A fitted model's guesses (not first-principles results)

compound, symmetry, case, functional, remark, result
trigonal ordered Li0.5Na0.5AgSe, "P-3m1, no. 164", -, ML-r2SCAN+rVV10, -, mh* along c 2.01 m0
K2GeSe3, P-1, "interstitial H, in the growth that favours it most", ML-r2SCAN+rVV10 with HSE06 band edges, further charges may be stable, formation energy at the VBM for charge state 0 1.77 eV